Machine-learning estimates, not calculations

| crystal | symmetry | case | theory | remark | result |
|---|---|---|---|---|---|
| monoclinic HfO2 | - | nearest-neighbor pair of niobium on the hafnium site and boron on the hafnium site | ML-estimated HSE06 | - | binding energy of the +2 complex 0.21 eV |
| zinc-blende InP | - | Cd_In substitution next to Li in place of one In atom | estimated HSE06 | - | binding energy (positive if they attract) (Fermi level at the conduction band's bottom) -0.59 eV |
| 4H-SiC | - | Al at a C site paired with Cl on the C site | ML-predicted HSE06 | shallow levels aren't counted | location of ε(+2/+1) above the valence band edge 2.22 eV |
| zinc-blende GaSb | - | N_i defect paired with interstitial N at nearest-neighbour distance | ML-estimated HSE06 | - | reaction energy gain for N_i(-1) + N_i(+1) → N_i–N_i(0) 1.76 eV |
| cubic Sc2O3 | Ia-3 | Nb atom occupying a Sc site beside Li replacing a Sc atom | surrogate HSE06 | shallow levels aren't counted | -1/-2 charge-state transition energy above the VBM 4.81 eV |
| MgO | Fm-3m | interstitial Cu atom [0], rock-salt | ML-r2SCAN | - | rate-limiting migration barrier 0.32 eV |
| AlN | - | Sc_i in the +1 charge state, wurtzite | ML-predicted r2SCAN | - | activation energy for migration 1.9 eV |
| m-ZrO2 | - | nearest-neighbor pair of a copper atom at an interstitial site and a V_Zr vacancy | surrogate HSE06 | - | binding energy of the -2 complex 3.92 eV |
| wurtzite GaN | - | complex of substitutional F on the N sublattice and substitutional P on the Ga sublattice | ML-predicted HSE06 | shallow levels aren't counted | energy of the +4/+2 transition above the valence band top 1.15 eV |
| hexagonal La2O3 | - | Au_int, q = +3 | ML-predicted r2SCAN | - | migration energy 1.41 eV |
| beta-Si3N4 | - | 1NN complex of a single B atom replacing Si with substitutional Nb on the Si site | ML-HSE06 | shallow levels aren't counted | +1/0 level relative to the VBM 0.19 eV |
| InGaZnO4 | P2/m | complex of a rhenium atom occupying an indium site and rhenium substituting for zinc, an ordered alloy | ML-estimated HSE06 | - | binding energy (positive if they attract) (Re_In(+4) + Re_Zn(+3) → Re_In–Re_Zn(+7)) -2.55 eV |
| orthorhombic Si2N2O | - | interstitial Fe atom and an interstitial H atom on neighbouring sites | estimated HSE06 | - | binding energy for Fe_i(0) + H_i(+1) → Fe_i–H_i(+1) 0.9 eV |
| HfZrO4 | - | +1 state of diffusing As interstitials, ordered ferroelectric | estimated HSE06 | - | migration enthalpy 1.28 eV |
| α-quartz SiO2 | - | Cu on Si's site next to interstitial Na | ML-estimated HSE06 | - | pair binding energy for a Fermi level at the valence band's top 0.4 eV |
| CaF2 | Fm-3m | Ga on Ca's site next to Sn on Ca's site | ML-predicted HSE06 | shallow levels aren't counted | thermodynamic charge transition level (-1/-3) from the valence band 8.56 eV |